ML estimates for possibly hypothetical materials:

Crystal, Theory, Remark, Formation energy [eV/atom]
amorphous Si75Ta25 oxynitride with 14% N, ML-DFT-r2SCAN, a learned potential made the glass, -2.59